Formula & Theory & Schottky barrier height for electrons [eV] \\
\hline
NiAl(110) on lithium niobate-type LiNbO$_3$(11$\bar{2}$0) & ML-r2SCAN+rVV10 with HSE06 band edges & 0.75 \\